At the ML-r²SCAN, quasi-harmonic to first order level, Sc2Rh5Ga in Pbam, #55 shows an αV/3 at 300 K (r2SCAN) of 9 ppm/K.
At the ML-r²SCAN+rVV10 with HSE06 band edges level, NaF(100) (Fm-3m)/SrWO4(001) (I41/a) shows a valence band offset Ev(NaF) − Ev(SrWO4) of -1.3 eV.
According to ML-r²SCAN, TePd6Bi(111) surface in P4/mmm, #123 has an electron work function of 4.5 eV.
At the ML-r²SCAN with HSE06 band edges level, the point defect Fe_Mg in MgZn2Se3 in Cc, #9 (remark: further charges may be stable) shows an ε(0/-) − Ev of 2.8 eV.
According to ML-r²SCAN+rVV10 with HSE06 band edges, a MnPt(110) (P4/mmm) contact on AgGaSe2(110) (I-42d), lattice match 2 (remark: this method failed a lab check) has a φBn of 0.2 eV.
At the ML-r²SCAN with hybrid band edges level, the interface between amorphous Sn0.8Sc0.2O1.38N0.35 and 4H-SiC (remark: a learned potential made the glass; this method failed a lab check) shows a conduction band offset Ec(Sn0.8Sc0.2O1.38N0.35) − Ec(4H-SiC) of -1.5 eV.
At the ML-r²SCAN+U and HSE06 level, BaCu3Mn4O12 in P-6m2, #187 shows a static dielectric constant κ of 16.
At the ML-r²SCAN with HSE06 band edges level, the point defect Rh_Ru in TcRu2Pb2F20 in Pbcm, #57 (at the chemical potential limit most favorable to the defect) (remark: further charges may be stable) shows a defect formation energy E^f for a mid-gap Fermi level of 0.7 eV.
At the ML-r²SCAN+rVV10 level, R-3c AlF3(01-12) on Fm-3m PbTe(110), fit 3 (remark: this method failed a lab check) shows a work of separation (WoS) of 0.4 J m-2.
At the ML-r²SCAN+rVV10 level, non-crystalline 72GeO2-18MgO-10SnO2 (mol%) (remark: a learned potential made the glass) shows an E_form of -1.9 eV atom⁻¹.
At the ML-r²SCAN level, Pd2Cu2H in P4/mmm, #123 shows a formation energy per atom of -0.1 eV atom⁻¹.
At the ML-HSE level, Sc3NbV2(PO4)6 in R3 shows a predicted band gap of 1.9 eV.
According to ML-r²SCAN, Sr4Ir3Zn in Pmm2, #25 has a shear modulus of 23 GPa.
At the ML-r²SCAN+rVV10 with HSE06 band edges level, a RuAl(110) (Pm-3m) contact on BaSe3(100) (P-421m), lattice match 3 (remark: this method failed a lab check) shows a φBn of 1.2 eV.
According to ML-r²SCAN, Cu2TiPd in Pmma, #51 has a predicted band gap of 0.0 eV.
According to ML-r²SCAN and r²SCAN+rVV10, Sb3AsS6 in Pmn21, #31 has a static dielectric constant κ of 70.
According to ML-r²SCAN with HSE06 band edges, the interface between ScNiGa2 and Ge(110) (remark: this method failed a lab check) has a φBn of 0.4 eV.
According to ML-r²SCAN, the interface between V3Si and AlGaSb2(110) has an energy per unit interface area of 1.2 J m-2.
At the ML-r²SCAN level, IrIn(0001) surface in P6/mmm, #191 shows a surface energy per unit area of 1.3 J m-2.
According to ML-r²SCAN+rVV10, Cu(001) bonded to polar orthorhombic hafnia-structured ZrO2(100) (remark: this method failed a lab check) has an interfacial cleavage energy of 1.1 J m-2.
According to ML-r²SCAN, Rb2LiBO3 in C2 (remark: without LO-TO splitting) has a highest-frequency Γ mode without LO–TO splitting of 1286 cm⁻¹.
According to ML-r²SCAN, Sb12O29(SeO4) in C2, #5 has an electron effective mass of 0.3 m₀.
At the ML-r²SCAN level, Er4Zn3La in I4/mmm, #139 (remark: 4f levels left out) shows a predicted band gap of 0.0 eV.
At the ML-HSE level, C8H4F6N4Zn in P64, #172 shows a predicted band gap of 5.5 eV.
At the ML-r²SCAN level, Rh2As in P4/nmm shows a formation energy per atom of -0.4 eV atom⁻¹.
According to ML-r²SCAN, the interface between Y3Si5 and AlP(001) has an energy per unit interface area of 0.3 J m-2.
According to ML-r²SCAN+rVV10, Hg/Zn site exchange in HgZnSe2 in P-4m2, #115 (charge: 0) has a ΔE for site exchange of a nearby atom pair of 0.0 eV.
At the ML-r²SCAN+rVV10 level, the Tl(10-10)–monolayer HfSe2 interface shows an unrelaxed W_sep of 0.5 J m-2.
According to ML-r²SCAN+U, Rb3LiSr2ScF11 in C2/m, #12 has a bulk elastic modulus of 44 GPa.
At the ML-r²SCAN+rVV10 with HSE06 band edges level, P63/mmc BaNiO3(11-20) on Fm-3m Rb2TeCl6(100) shows a valence band offset Ev(BaNiO3) − Ev(Rb2TeCl6) of -0.8 eV.
At the ML-r²SCAN level, the interface between VCoSi and AlGaSb2(110) shows an energy per unit interface area of 1.6 J m-2.
According to ML-r²SCAN, crystalline HfTaC2 on top of amorphous ZrO2 (remark: a learned potential made the glass) has a rigid work of separation of 2.2 J m-2.